Calculated results with some random noise added

Y2O3, mobile interstitial Ti in the +2 charge state, bixbyite, unpaired electrons: 2 by approximate HSE06 -> long-range migration barrier (in all three dimensions) 1.95 eV
ZnTe, O interstitial, q = 0, zinc-blende by approximate HSE06 -> activation energy for migration (in all three dimensions) 0.63 eV